Please note that all values here are machine-learned estimates of the indicated method's results, not actual calculations or measurements. Some random noise has been added.

Going by ML-predicted r2SCAN, the relaxed film-substrate work of separation for an overlayer of Tl(0001) on B-terminated TaB2(0001) (aluminium diboride structure) with hydrogen at a dose of 1.1e15 cm^-2 at the buried interface (remark: not checked against measurements) should be about 0.3 J/m^2.
The value we adopt for the ML-predicted HSE06 complex binding energy for neutral pair from neutral constituents (energy released on pairing) of the Ta-Fe pair (Taᵢ–Fe_Ge) in Ge (germanium) is 2.56 eV.
For a system consisting of an interstitial tungsten atom placed at the Sc3In-on-Si(110) interface (remark: an idealized interface), the ML-predicted r2SCAN segregation energy is -2.2 eV.
Modelling the vanadium interstitial bound to a complex of one vacancy and four Se on adjoining lattice sites in germanium with ML-predicted HSE06, one finds that the incremental binding energy (separate cluster and interstitial minus the combined complex, all neutral) is 1.5 eV.
For the vacancy–Zn complex (Va_Hf–Zn_Hf) in ordered Hf0.5Zr0.5O2 (Pc, #7, ordered alloy structure), the complex binding energy for neutral defects (positive = bound) at the ML-predicted HSE06 level of theory is 0.3 eV.
For Cd on Ge's site next to Co on Ge's site in diamond-cubic Ge (Fd-3m), the ML-predicted HSE06 binding energy (positive if they attract) (between neutral defects) is 0.4 eV.
Property: binding energy (positive if they attract) (between neutral defects); system: Au on the Si site neighboring N on the Ge site in zinc-blende SiGe (atomically ordered alloy); ML-predicted HSE06 value: 2.24 eV.
We consider one nickel atom in an interstitial position held at a cluster of two Ga substituted next to a vacancy in Ge, for which the ML-predicted HSE06 sequential binding energy (energy with which the preformed neutral cluster holds one further neutral interstitial) is 2.79 eV.
